compound & space group & theory & predicted band gap [eV] \\
\hline
Al$_2$GeIn$_3$Pd$_8$Sr$_2$ & P$\bar{4}$m2 & ML-DFT (r2SCAN) & 0.00 \\